Estimates, from a fitted model

Columns: ML-estimated formation enthalpy [eV/atom]; ML-estimated atomic volume [Å³]
CaS₂ -1.64 21.5
ReH₂ 0.06 7.49
GdGaS₃ -1.64 21.6
AlCu₆Ru₂WO₁₀ -1.29 11.60
Lu₅Ga₃ (space group P6₃/mcm, no. 193) -0.59 24.0
K2Pb -0.28 42.2
Rb₂AgBr₂Cl -1.59 33.3
CaIr₅ -0.14 16.92
Pr₃Cu₂₆Ni₂ -0.09 13.89
Ge₃Br₅ -0.59 30.2
Y₂O₂Se -3.57 17.14
Mg3Ni -0.10 18.38
SbPt₂ (space group I4/mmm, no. 139) -0.34 17.79
K2AgLuCl6 -2.10 27.9
SrFe₂S₄ -1.07 21.4
ClBrO₃ -0.07 18.18
CsH₂F₃ (space group P2₁2₁2₁, no. 19) -2.18 16.35
AlBr -0.88 26.9
Pt₂SbN₃ 0.23 12.29
CdHI -0.29 26.1
TaTe -0.32 23.8
La₃Ga -0.39 30.9
La₂ZrNiP₂S₁₁ -1.29 22.3
Pr₂Pt -0.83 27.3
RuPt₃ (space group Pm3̄m, no. 221) 0.04 14.65
Co₂.₀₇Cu₀.₈₇₄Ag₀.₀₄₆S₄ -0.50 15.24
Sb₃Se₄ -0.25 27.5
Ru2Ga5 -0.37 16.17
Co₇Ni -0.02 11.11
GdSc2 -0.13 27.3
Cs₃Na(CrO₄)₂ -2.10 19.13
Cu₂WO₅ -1.50 12.73